Surrogate-model predictions

crystal & functional & remark & result \\
\hline
orthorhombic KO(010) deposited on cubic CaF$_2$(110) & ML-estimated r2SCAN+rVV10 & - & ideal work of separation (W$_{sep}$) 0.56 J m⁻² \\
orthorhombic Sr$_2$PdO$_3$(001) deposited on orthorhombic MgTi$_2$O$_5$(001) & ML-estimated r2SCAN+rVV10 & - & ideal work of separation (W$_{sep}$) 1.14 J m⁻² \\
tetragonal Hf$_3$Ge$_2$(100) deposited on trigonal Ge$_2$Sb$_2$Te$_5$(0001) & ML-estimated r2SCAN+rVV10 & this method failed a lab check: work of separation & ideal work of separation (W$_{sep}$) 2.03 J m⁻² \\
cubic PdSb$_2$(111) deposited on cubic LaRh$_2$(111) & ML-estimated r2SCAN+rVV10 & - & ideal work of separation (W$_{sep}$) 3.01 J m⁻² \\
Bi(0001) on PdCoO2(01−12) (delafossite structure) & ML-estimated r2SCAN+rVV10 & this method has passed no lab check, and failed one on pairs that react & separation work 0.76 J m⁻² \\
Im-3m Fe(110) on Fm-3m Ag(100) & ML-estimated r2SCAN+rVV10 & - & ideal work of separation (W$_{sep}$) 2.83 J m⁻² \\
tetragonal Ta$_2$Se(001) deposited on tetragonal BaTiO$_3$(110) & ML-estimated r2SCAN+rVV10 & this method failed a lab check: work of separation & ideal work of separation (W$_{sep}$) 0.43 J m⁻² \\
cubic TbAs(100) deposited on tetragonal TaP(001) & ML-estimated r2SCAN+rVV10 & - & ideal work of separation (W$_{sep}$) 2.59 J m⁻² \\